Y<sub>2</sub>Co<sub>12</sub>In<sub>7</sub> (P-6)
functional: ML-r²SCAN
average volume per atom: 16.4 Å^3/atom

Mg<sub>5</sub>Sn<sub>3</sub>B (P6<sub>3</sub>/mcm)
functional: ML-r²SCAN
visible light transmittance of a 10 nm film: 13.9 %

Li<sub>2</sub>CaP<sub>2</sub> (I4/mmm), Mg<sub>Li</sub>, at the defect's most favorable μ limit
functional: ML-r2SCAN+rVV10 with HSE06 band edges
remark: further charges may be stable
defect formation energy of the -1 charge state for E<sub>F</sub> at the valence band edge: 2.41 eV

BaAu<sub>2</sub>InSi (P4/nmm)
functional: ML-r²SCAN
interband part of Im ε(ω) at a photon energy of 3 eV: 8.9

Pd<sub>3</sub>SbTe (Pmc2<sub>1</sub>)
functional: ML-r²SCAN
reflectance dip wavelength: 476 nm

Ni4V4O11 (C2)
functional: ML-HSE
largest atomic magnetic moment: 1.73 μB

Ba3Si4Ag2B4Ir2 (P1)
functional: ML-r²SCAN
R at λ = 633 nm: 43.5 %

MgCuGe<sub>2</sub>F<sub>12</sub> (P-1), calculated at 300 K
functional: ML-r2SCAN+U
phonon frequency below which 50% of the heat is carried: 56.8 cm^-1

amorphous Si38La32Mo24Ti6 oxynitride with 28% N
functional: ML-r2SCAN+rVV10
remark: a learned potential made the glass
mean bond length ⟨d⟩: 2.151 Å

LiSrPO3 (P21/c)
functional: ML-HSE
predicted E<sub>g</sub> (direct): 5.20 eV

Mg<sub>3</sub>TiO<sub>5</sub> (Cmc2<sub>1</sub>)
functional: ML-r²SCAN
average volume per atom: 10.19 Å^3/atom

RbYClF<sub>3</sub> (C2/m)
functional: ML-r2SCAN shifted to the HSE06 gap
Δn(589 nm): 0.042